This document contains no calculations or measurements, only machine-learned estimates of what each named method would give. Some random noise has been added.

The entry for monolayer MoSe2 containing a single O atom replacing Se and an added Pt atom on top of the layer as nearest neighbours records the ML-HSE06 pair dissociation energy (energy needed to split the neutral pair into isolated neutral defects) as about 0.6 eV.
When Sn substituting for Ga and F occupying one P site in adjacent positions in the GaP (F-43m) lattice is treated with ML-HSE06, the pair binding energy (energy of the isolated neutral defects minus that of the neutral pair) is 1.5 eV.
With the ML-HSE06 functional, the defect-pair binding energy for Te on the N sublattice and one Ti atom in an interstitial position in adjacent positions in the wurtzite GaN lattice (remark: all defects neutral) works out to about -0.50 eV.
The value we adopt for the ML-HSE06 defect-defect binding energy of a defect pair in bixbyite Y2O3 with the Mo interstitial next to Ru on the Y sublattice (remark: all defects neutral) is 3.94 eV.
The entry for a defect pair in bulk 2H-MoS2 with a single Te atom replacing S next to a single C interstitial records the ML-HSE06 pair stabilization energy (energy saved by combining two neutral defects into a neutral complex) as -0.6 eV.
For the defect-defect binding energy for one Ta atom in an interstitial position immediately neighbouring the P monovacancy in zinc-blende InP (remark: all defects neutral), the ML-HSE06 value is 2.15 eV.
Here the defect binding energy (pair and separate parts all uncharged, positive means bound) for a single Si atom replacing O immediately neighbouring the Cl_i defect in anatase TiO2 is given by ML-HSE06 as 3.4 eV.
Within the ML-HSE06 approximation, the defect binding energy (pair and separate parts all uncharged, positive means bound) for a pair of adjacent defects in zinc-blende InP comprising the F_P substitutional defect and the Ni_i defect takes the value about 1.4 eV.
Checked the ML-HSE06 pair binding energy (neutral charge states, negative if unbound) for the Mn_i defect and an interstitial Zr atom in adjacent positions in the HfSiO4 lattice and got 0.9 eV.
The association energy (energy released on pairing, with all species neutral) obtained with ML-HSE06 for a complex of an extra Au atom between lattice sites and one Ag atom in an interstitial position at nearest-neighbour separation in SrTiO3 (I4/mcm) is 1.8 eV.
